{"formula": "glassy Si0.9B0.1O1.277N0.449", "xc": "ML-r2SCAN", "remark": "a learned potential made the glass", "static relative permittivity": 4.7}
{"formula": "glassy (Bi2O3)0.57(Al2O3)0.3(Ga2O3)0.13", "xc": "ML-r2SCAN", "remark": "a learned potential made the glass", "static relative permittivity": 19}
{"formula": "glassy Si0.89Al0.11O0.564N0.921", "xc": "ML-r2SCAN", "remark": "a learned potential made the glass", "static relative permittivity": 7.3}
{"formula": "amorphous In67Sn21Ni12 oxide", "xc": "ML-r2SCAN", "remark": "a learned potential made the glass", "static relative permittivity": 16}
{"formula": "amorphous Zn66As24Al10 oxide", "xc": "ML-r2SCAN", "remark": "a learned potential made the glass", "static relative permittivity": 11}
{"formula": "amorphous Sc66La34 oxide", "xc": "ML-r2SCAN", "remark": "a learned potential made the glass", "static relative permittivity": 23}
{"formula": "amorphous Si73B27 oxynitride with 40% N", "xc": "ML-r2SCAN", "remark": "a learned potential made the glass", "static relative permittivity": 5.1}
{"formula": "glassy Ge29Si13As5Se53 (at.%)", "xc": "ML-r2SCAN", "remark": "a learned potential made the glass", "static relative permittivity": 13}
{"formula": "glassy (HfO2)0.833(SiO2)0.125(Na2O)0.042", "xc": "ML-r2SCAN", "remark": "a learned potential made the glass", "static relative permittivity": 16}
{"formula": "amorphous Fe40Mg40Ge20 oxynitride with 35% N", "xc": "ML-r2SCAN", "remark": "a learned potential made the glass", "static relative permittivity": 13}
{"formula": "glassy (B2O3)0.54(Bi2O3)0.23(TeO2)0.23", "xc": "ML-r2SCAN", "remark": "a learned potential made the glass", "static relative permittivity": 12}
{"formula": "glassy Ge0.46Si0.36Zr0.18O1.687N0.209", "xc": "ML-r2SCAN", "remark": "a learned potential made the glass", "static relative permittivity": 8}